{"compound": "RaCoF₆", "space_group": "C2/m, No. 12", "system": "migration of the Ra vacancy, ion charge: 2, path: the easiest", "method": "ML-HSE06 on a learned potential's paths", "migration barrier [eV]": 1.86}
{"compound": "BaLa₅In₄", "space_group": "P4/mmm, No. 123", "system": "In diffusing interstitially, path: the easiest", "method": "ML-r2SCAN on a learned potential's paths", "migration barrier [eV]": 0.47}
{"compound": "Ca₂SnO₄", "space_group": "I4₁/acd, No. 142", "system": "migration of the O vacancy, ion charge: -2, path: the easiest", "method": "ML-r2SCAN+U on a learned potential's paths", "migration barrier [eV]": 0.53}
{"compound": "Ce2(CN2)N2", "space_group": "P-3m1", "system": "C migration by the vacancy mechanism, charge: 3, path: the easiest", "method": "ML-r2SCAN on a learned potential's paths", "migration barrier [eV]": 1.54}